Crystal	Space group	Case	Method	Remark	Transition level above valence band (0/-1) [eV]
RbTlTe	Pnma	N on Te's site	ML-HSE06	further charges may be stable	0.9